Estimates from a network trained on simulations for real and hypothetical materials

Within ML-r2SCAN, Sc₈GeAs₃F₃ (R3̄m) is found to have a predicted energy band gap of 0.00 eV.
Within ML-r²SCAN with hybrid band edges, amorphous Ca2Sc2S5 on 4H-SiC (remark: a learned potential made the glass; this method failed a lab check) is found to have a CBM of Ca₂Sc₂S₅ relative to 4H-SiC of 0.03 eV.